Estimates, from a fitted model

Columns: ML-estimated volume per atom V₀ [Å³]; ML-estimated volume modulus [GPa]; ML-estimated hardness [gigapascals]; ML-estimated highest phonon frequency [cm⁻¹]
fluorine is 15.2 4.0 0.52 1108
Fe6SbPCl8O10 is 18.3 33 3.37 990
Gd2CrNi3 is 16.7 100 4.35 253
Mn6Sn4Ge2Br is 18.0 73 3.75 276
Li3YB2O6 is 10.2 90 5.4 1368
Tl2W3O12 is 14.2 63 3.93 988
Yb2Te4O11 is 15.0 51 4.36 811
Ge3H2N9O5Yb is 14.0 35 3.98 2387
K3V3Fe2O12 (Pna21) is 15.6 47 4.57 940
Li3BiP2O8 is 11.6 67 4.66 1103
Li2AuN is 12.6 63 2.97 678
Li2Be2H1.2I2.8NF7 is 17.0 17 1.45 1780
SrCuF5 is 14.0 45 2.49 613
LuSnPd4 is 17.0 140 5.2 229
LiGa(SeO4)2 is 12.3 49 4.48 987
Cs5K3Ge18 is 31 22 2.11 285
K3FeBi3S7 is 27 30 1.02 304
Zr3B4 is 12.0 200 21.6 733
Rb3Na2SnAs3 is 32 22 1.76 233
Li4Mn2H5PZnSe4 is 16.4 31 2.04 1516
Au2Sb0.01Pb0.99 is 21 90 1.76 166
Yb2Co12Al7 is 13.2 140 8.1 402
Pr4S3O4 is 19.0 90 5.4 495
B10C4H21BrO2 is 9.8 12 1.82 3234